Estimated by a model fitted to DFT

Q: What does ML-r²SCAN+rVV10 give for Ti3AlC2(0001) (P6_3/mmc) deposited on CaIn2P2(0001) (P6_3/mmc) (remark: this method failed a lab check: work of separation)?
A: The work of interfacial separation is 2.82 J m-2.

Task: estimate the ML-r²SCAN+rVV10 result for LaNi2(110) (Fd-3m) deposited on Os(0001) (P6_3/mmc).
Answer: work of interfacial separation 4 J m-2

Q: What does ML-r²SCAN+rVV10 give for Mo5Ge3(100) (I4/mcm) deposited on TiSi(210) (Pnma)?
A: The work of interfacial separation is 2.3 J m-2.

Task: estimate the ML-r²SCAN+rVV10 result for HoTl(110) (Pm-3m) deposited on HfS2(0001) (P-3m1) (remark: this method failed a lab check: work of separation).
Answer: work of interfacial separation 1.25 J m-2